Surrogate-model predictions

With ML-estimated HSE06, we obtain for Sc on Ga's site next to interstitial F in β-Ga2O3 (remark: shallow levels aren't counted) a ε(0/-1) measured down from the conduction band edge of 2.92 eV. With surrogate HSE06, we obtain for the Li-on-Hf substitution with a single Y atom replacing Hf as its nearest neighbour in monoclinic HfO2 (P21/c) (remark: shallow levels aren't counted) an energy of the -1/-2 transition below the conduction band bottom of 4.29 eV. Calculations on a single O atom replacing C next to F substituting for C in 4H-SiC with estimated HSE06 (remark: shallow levels aren't counted) yield a charge transition level (+5/+3) below the conduction band minimum of 2.97 eV. With ML-HSE06, we obtain for a complex of Ba at a Zr site and Ca substituting for Zr in monoclinic ZrO2 (P21/c) (remark: shallow levels aren't counted) a distance of the -2/-4 level below the conduction band of 2.94 eV. With ML-predicted HSE06, we obtain for a pair made of Ca substituting for Al and vanadium in an interstitial position in α-Al2O3 (remark: shallow levels aren't counted) a (-/0) defect level below the bottom of the conduction band of 1.5 eV. With ML-HSE06, we obtain for a complex of N substituting for Si and a Sc_Si substitution in diamond cubic Si (remark: shallow levels aren't counted) a distance of the 0/-1 level below the conduction band of 0.11 eV. With ML-predicted HSE06, we obtain for N substituting for Si directly beside the Sn-on-Si substitution in β-Si3N4 (remark: shallow levels aren't counted) a CBM-referenced depth of ε(+2/+1) of 5.62 eV. Calculations on the Ge_Si-Lu_Zr pair in zircon (ZrSiO4) with ML-HSE06 (remark: shallow levels aren't counted) yield a ε(-1/-3) measured down from the conduction band edge of 0.34 eV. Calculations on the Ag_In-Mg_Ga complex in In0.5Ga0.5As, with In and Ga in alternate (001) planes (the real alloy is mostly random) with ML-HSE06 (remark: shallow levels aren't counted) yield a depth of the 0/-1 level below the CBM of 0.54 eV. Calculations on an extra, interstitial oxygen atom beside fluorine in place of one oxygen atom in alpha-quartz SiO2 (P3221) with estimated HSE06 (remark: shallow levels aren't counted) yield a 0/-1 level below the conduction band minimum of 5.38 eV. With ML-HSE06, we obtain for La on Al's site next to interstitial Na in wurtzite AlN (P63mc) (remark: shallow levels aren't counted) a +2/+1 level below the conduction band minimum of 5.43 eV. With estimated HSE06, we obtain for the Ga_W-Na_i pair in tungstenite (WS2) (P63/mmc) (remark: shallow levels aren't counted) a E_C − ε(0/-1) of 1.33 eV.